Estimated by a model fitted to DFT

When the tetragonal SrNb4O6(001)/hexagonal Zr(10-11) interface is calculated with ML-r2SCAN+rVV10, the ideal work of separation is 2.32 J m⁻².
We ran ML-r2SCAN+rVV10 on P63/mmc NbSe2(0001) on Fd-3m LaRu2(111) and found that its ideal work of separation is 2.1 J m⁻².
We ran ML-r2SCAN+rVV10 on the monoclinic YTaO4(010)/β-Mg2V2O7(001) interface and found that its ideal work of separation is 1.85 J m⁻².
We ran ML-r2SCAN+rVV10 on Pnma NiGe(001) on Fm-3m LaSe(100) and found that its ideal work of separation is 1.63 J m⁻².
When the B2 HoRh(110)/hcp Tl(10-10) interface is calculated with ML-r2SCAN+rVV10, the ideal work of separation is 1.71 J m⁻².
We ran ML-r2SCAN+rVV10 on Fm-3m HgPo(110) on Fd-3m ZrW2(110) and found that its ideal work of separation is 3.12 J m⁻².
When the trigonal Ta2C(0001)/hexagonal La10Si8O3(10-10) interface is calculated with ML-r2SCAN+rVV10, the ideal work of separation is 3.02 J m⁻².
When the antifluorite Ir2P(100)/defect chalcopyrite ZnIn2Se4(001) interface is calculated with ML-r2SCAN+rVV10 (remark: this method failed a lab check: work of separation), the ideal work of separation is 2.33 J m⁻².
When the Ru-terminated RuSi(111) (caesium chloride structure)–Tl(0001) interface is calculated with ML-r2SCAN+rVV10 (remark: this method has passed no lab check, and failed one on pairs that react), the ideal work of separation is 1.86 J m⁻².
When Pm-3m ZrRu(100) on Fm-3m TaC(100) is calculated with ML-r2SCAN+rVV10, the ideal work of separation is 5.22 J m⁻².
When Pnnm PtGe2(010) on Pm-3m YZn(110) is calculated with ML-r2SCAN+rVV10, the ideal work of separation is 2.54 J m⁻².
We ran ML-r2SCAN+rVV10 on Pm-3m SrMg(100) on Fd-3m Ti2C(110) and found that its ideal work of separation is 2.37 J m⁻².
We ran ML-r2SCAN+rVV10 on the trigonal Si3N4(10-10)/cubic ZnS(110) interface and found that its ideal work of separation is 1.65 J m⁻².
When the body-centered tetragonal In(001)/C15 MgCu2(100) interface is calculated with ML-r2SCAN+rVV10, the ideal work of separation is 2.1 J m⁻².
When Fd-3m YNi2(100) on Fd-3m LuIr2(100) is calculated with ML-r2SCAN+rVV10, the ideal work of separation is 5.22 J m⁻².
We ran ML-r2SCAN+rVV10 on the bcc V(100)/hexagonal LaCu2(0001) interface and found that its ideal work of separation is 3.69 J m⁻².
We ran ML-r2SCAN+rVV10 on the RuSi(110) (caesium chloride structure)–Pd(111) interface (remark: this method has passed no lab check, and failed one on pairs that react) and found that its ideal work of separation is 4.1 J m⁻².
When P-3m1 Co2AlSi2(11-20) on Fm-3m Rh2P(110) is calculated with ML-r2SCAN+rVV10, the ideal work of separation is 3.61 J m⁻².
When the rhombohedral Bi(01-12)/rutile IrO2(100) interface is calculated with ML-r2SCAN+rVV10, the ideal work of separation is 1.58 J m⁻².
When the tetragonal NbAs(101)/orthorhombic Ba3P4(110) interface is calculated with ML-r2SCAN+rVV10 (remark: this method failed a lab check: work of separation), the ideal work of separation is 1.76 J m⁻².
We ran ML-r2SCAN+rVV10 on the orthorhombic Sb2Se3(100)/orthorhombic InS(100) interface and found that its ideal work of separation is 0.25 J m⁻².
When the fluorite CaF2(111)/tetragonal Dy2O2Te(101) interface is calculated with ML-r2SCAN+rVV10, the ideal work of separation is 0.68 J m⁻².
When the half-Heusler TmNiSb(110)/orthorhombic LaYO3(001) interface is calculated with ML-r2SCAN+rVV10, the ideal work of separation is 2.01 J m⁻².
When the fcc Al(110)/perovskite CaSnO3(001) interface is calculated with ML-r2SCAN+rVV10 (remark: this method failed a lab check: work of separation), the ideal work of separation is 2.47 J m⁻².